Learned estimates of DFT results for known or invented materials (not first-principles results).

Formula; Functional; Remark; Work of interfacial separation per unit area [J/m2]
Ga(010) on YB-ended YB2(11−21) (aluminium diboride structure); ML-r²SCAN+rVV10; this method failed a lab check; 2.32
WC-terminated ζ-Fe2N-structured ditungsten carbide (110) covered by gold(111); ML-r²SCAN+rVV10; this method failed a lab check; 2.93
Re(0001) on BaO-ended BaZrO3(001) (cubic perovskite structure); ML-r²SCAN+rVV10; this method failed a lab check; 0.86
C40-structured tantalum disilicide (0001) covered by platinum(001); ML-r²SCAN+rVV10; this method failed a lab check; 5.43
wolframite-structured magnesium tungstate (010) covered by zinc(0001); ML-r²SCAN+rVV10; this method failed a lab check; 0.44
Ca(111) on BaWO4(001) (scheelite structure); ML-r²SCAN+rVV10; this method failed a lab check; 0.87
CrB-structured niobium monoboride (010) covered by vanadium(110); ML-r²SCAN+rVV10; this method failed a lab check; 4.90
rhombohedral MoB2-structured molybdenum diboride (01−12) covered by rhodium(111); ML-r²SCAN+rVV10; this method failed a lab check; 4.33
fluorite-structured lead fluoride (111) covered by barium(110); ML-r²SCAN+rVV10; this method failed a lab check; 1.43
N-terminated tantalum nitride (10−12) (tungsten carbide type) covered by tungsten(110); ML-r²SCAN+rVV10; this method failed a lab check; 3.74
Au(001) on Ta2C(01−12) (anti-CdI2 structure); ML-r²SCAN+rVV10; this method failed a lab check; 3.60
TaN-terminated ε-Fe2N-structured ditantalum nitride (10−11) covered by CuPd(110); ML-r²SCAN+rVV10; this method failed a lab check; 3.03
boron nitride (0001) (layered boron nitride type) covered by ruthenium aluminide (110); ML-r²SCAN+rVV10; this method failed a lab check; 0.50
CuZn(110) on NaTaO3(120) (orthorhombic perovskite structure); ML-r²SCAN+rVV10; this method failed a lab check; 0.60
Cu(001) on Pd2Si(10−11) (Fe2P structure); ML-r²SCAN+rVV10; this method failed a lab check; 2.79
α-MoB-structured molybdenum monoboride (110) covered by sodium(110); ML-r²SCAN+rVV10; this method failed a lab check; 1.43